Estimated by a model fitted to DFT

Cmc21 molybdenum diphosphide (010)/Fm-3m actinium(111) interface
functional: ML-r2SCAN+rVV10
ideal work of separation: 2.52 J/m²

I-43d yttrium sesquicarbide (100)/P-1 Nb2Se9(001) interface
functional: ML-r2SCAN+rVV10
remark: this method failed a lab check: work of separation
ideal work of separation: 2.51 J/m²

Pm-3m TiIr3(111)/I4/mcm dizirconium silicide (001) interface
functional: ML-r2SCAN+rVV10
ideal work of separation: 4.87 J/m²

Fd-3m LuRh2(100)/Fd-3m LiGa(111) interface
functional: ML-r2SCAN+rVV10
ideal work of separation: 2.65 J/m²

Pnma InSbS3(001) on P42/mnm SnO2(101)
functional: ML-r2SCAN+rVV10
ideal work of separation: 0.67 J/m²

F-43m ZnTe(110) on P42/mnm MgH2(100)
functional: ML-r2SCAN+rVV10
ideal work of separation: 0.57 J/m²

I4/mmm ZrH2(101) on Pm-3m LaSn3(100)
functional: ML-r2SCAN+rVV10
ideal work of separation: 1.51 J/m²

Pm-3m VRh3(110)/Fm-3m diiridium phosphide (110) interface
functional: ML-r2SCAN+rVV10
ideal work of separation: 4.92 J/m²

P4/nmm zirconium silicon selenide (001)/I4/mmm Y2BiO2(101) interface
functional: ML-r2SCAN+rVV10
ideal work of separation: 0.84 J/m²

P4/mmm titanium aluminide (110)/I-42d magnesium silicon arsenide (110) interface
functional: ML-r2SCAN+rVV10
remark: this method failed a lab check: work of separation
ideal work of separation: 1.8 J/m²

P4/mbm Nb3Si2(100)/Pm-3n tungsten(110) interface
functional: ML-r2SCAN+rVV10
ideal work of separation: 4.54 J/m²

antimony(0001)/Al-terminated 211 MAX-type Ti2AlN(0001)
functional: ML-r2SCAN+rVV10
remark: this method has passed no lab check, and failed one on pairs that react
ideal work of separation: 0.89 J/m²